Approximate values from a learned model for known or invented materials (not simulated directly).

We ran an ML model of the study of a defect (r²SCAN, against HSE06's band edges) on interstitial Ca in Sr3Mn3SiAs5 (Pm) (remark: further charges may be stable) and found that its defect's formation energy in mid-gap, under the growth that favours it is 2.5 eV.